ML-r2SCAN gives monoclinic SrLa2SnGe6N12 [Pc] (at T = 300 K) a percentage contribution of tunneling to thermal conductivity of 19. ML-r2SCAN gives orthorhombic Tm3Os [Pnma] a density of states at the Fermi level of 0.57 per eV per atom. ML-r2SCAN predicts that orthorhombic PtAu2Ga6 [Immm] has a K of 104 GPa. ML-r2SCAN gives rhombohedral Y4Zn12BP [R-3m] a bulk resistivity times mean free path along the axis where the product is largest of 27 ×10⁻¹⁶ Ω m². ML-r²SCAN+rVV10 gives Dy(0001) (P63/mmc)/Ba4As2O(001) (I4/mmm) an interface dipole of 1.5 eV. ML-r2SCAN gives tetragonal Ca2Zn7Ga [P-4m2] a ρλ product along the best axis of 9 ×10⁻¹⁶ Ω m². ML-r2SCAN gives orthorhombic Zr4SnN [Cmc21] a cohesive energy Ec of 6.0 eV/atom. ML-r2SCAN predicts that monoclinic TbAlS3 [P21/c] (at T = 300 K) has a phonon frequency at which cumulative κ_lat reaches 90% of the total of 149 cm-1. ML-r²SCAN+rVV10 predicts that Ca2Ga2O5(010) (Ima2)/BaSiN2(010) (Cmce) has a closest atomic contact across the interface of 2.6 Å. ML-r2SCAN predicts that tetragonal In4SnSe8 [I-4] has a r²SCAN bandgap excluding SOC of 1.1 eV. ML-r²SCAN+U gives tetragonal H2NiZrO4 [I-4m2] an energy separation to the next conduction band of the same spin of 0.2 eV. ML-r²SCAN+U gives triclinic Li8Ta3Mn2Cr3Te16 [P1] a cell volume per atom of 26 Å³ per atom. ML-HSE06 predicts that rhombohedral K2NaPO4 [R-3m] has an estimated minimum direct band gap of 6.2 eV. ML-r²SCAN + spin-orbit coupling gives tetragonal Nb4AgIr3S16 [P4/mmm] a r2SCAN gap with SOC of 0.2 eV. ML-r²SCAN+rVV10 gives Bi4MgS7 [Cm] a net spin moment of 0.00 Bohr magnetons per atom. ML-r²SCAN shifted to the HSE06 gap gives Rb2AcTeSeS3 [C2/c] a direct optical absorption onset E_onset at 1 μm⁻¹ of 1.7 eV. ML-r2SCAN gives monoclinic La2Ni6ZnC [C2/m] a lowest plasmon energy ħω_pl of 13 eV. ML-r2SCAN gives orthorhombic NaVGeS4 [Imm2] a mh* along c of 7 m0. ML-r²SCAN+rVV10 with HSE06 band edges predicts that a gallium interstitial in hexagonal WS2 [P63/mmc] (remark: further charges may be stable) has an E_CBM - E(0/+1) of 0.3 eV. ML-r²SCAN+rVV10 gives rhombohedral Rb2C(BO3)2 [R-3m] an electron effective mass me* along the c direction of 0.8 m0. ML-r2SCAN predicts that tetragonal Pd2AuCd [P4/mmm] has a ratio of absorption cross-section to particle volume for a small sphere suspended in water at wavelengths of 400 to 700 nm of 21 μm²/μm³. ML-r2SCAN gives monoclinic Cu2Bi6P [C2/m] a product of resistivity and mean free path of 24 ×10⁻¹⁶ Ω m². ML-r²SCAN + spin-orbit coupling gives rhombohedral Cs6Li2TeSe3 [R-3c] a spin-splitting energy ΔE (CB) of 0 meV. ML-r²SCAN+rVV10 predicts that CuGaFCl3 [C2/m] has a valence band DOS mass of 14 m0.